Estimates from a network trained on simulations for materials that may not exist.

Formula, Space group, Theory, States at Fermi level with spin-orbit coupling [per eV per atom]
Ta6Nb3CrGa3Te4, "P2_1/m, no. 11", ML-DFT-r2SCAN, 0.451
Nb2PtGa, "Cm, no. 8", ML-DFT-r2SCAN, 0.569
YSc2TiNi4, P213, ML-DFT-r2SCAN, 0.72
Ta2Nb3O12, "Pbcn, no. 60", ML-DFT-r2SCAN, 0.308